the interface of AlAs0.125Sb0.875 with In0.4375Al0.5625As0.9375Sb0.0625, (001) orientation, at the in-plane lattice constant of GaSb was studied in ML-HSE06+SOC (remark: this method failed a lab check), where its hole barrier from the first layer into the second equals 0.18 eV.